Surrogate-model predictions for real and hypothetical materials (not first-principles results).

At the ML-HSE06 with spin–orbit coupling level, In0.6875Al0.3125As0.3125P0.6875/Cd0.125Mg0.875Se0.4375Te0.5625 on InP(001) (remark: this method failed a lab check) shows a hole barrier from the first layer into the second of 0.27 eV. According to ML-r2SCAN with HSE06 band edges, a gold-for-germanium substitution in ordered Ge0.4375Si0.5625 (space group Pm, #6) (remark: further charges may be stable) has a transition level above valence band (0/-1) of 0.24 eV.